Compound & Symmetry & Method & Interband ε2 (0.75 eV) \\
\hline
tetragonal LaMg6Zn2 & No. 123 & ML-DFT (r2SCAN) & 50 \\
tetragonal Sc2RhPd & No. 123 & ML-DFT (r2SCAN) & 29 \\
BaLaRh4 & R3m & ML-DFT (r2SCAN) & 51 \\
tetragonal NbMn2Pt3 & No. 123 & ML-DFT (r2SCAN) & 37 \\
cubic LaSn2 & No. 227 & ML-DFT (r2SCAN) & 61 \\
cubic Bi3SbAs4 & No. 221 & ML-r2SCAN+rVV10 & 148 \\
tetragonal Gd2ZrCo6AgGe4 & No. 115 & ML-DFT (r2SCAN) & 33 \\
monoclinic BaAu3Sb2 & No. 12 & ML-r2SCAN+rVV10 & 27 \\
tetragonal SrSn4Te3PdRh3 & No. 99 & ML-DFT (r2SCAN) & 21 \\
orthorhombic Y2Al3Bi4 & No. 64 & ML-DFT (r2SCAN) & 44 \\
Sc8Rh2Pd & C2/m & ML-DFT (r2SCAN) & 37 \\
cubic YPtCuAu & No. 216 & ML-DFT (r2SCAN) & 57 \\
rhombohedral Y2Cu16Si & No. 160 & ML-DFT (r2SCAN) & 83 \\
orthorhombic La2Pt4Zn5 & No. 69 & ML-DFT (r2SCAN) & 54 \\
cubic Cd4NiSb3N12 & No. 229 & ML-r2SCAN+U & 6 \\
trigonal TbGa2As2 & No. 164 & ML-DFT (r2SCAN) & 6 \\
tetragonal Hf2TiAlH & No. 123 & ML-DFT (r2SCAN) & 37 \\
orthorhombic BaIr2B2 & No. 70 & ML-DFT (r2SCAN) & 22 \\
triclinic Hf2ZrPdCu2V3 & No. 1 & ML-DFT (r2SCAN) & 54 \\
rhombohedral WBSe & No. 166 & ML-r2SCAN+rVV10 & 18 \\
orthorhombic Ti2RhAu2 & No. 63 & ML-DFT (r2SCAN) & 42 \\
cubic YCu2Al & No. 225 & ML-DFT (r2SCAN) & 21 \\
Ta2Mn3Nb2Cr & P42/nnm & ML-DFT (r2SCAN) & 15 \\
SrLa5Ag6 & P2/m & ML-DFT (r2SCAN) & 37 \\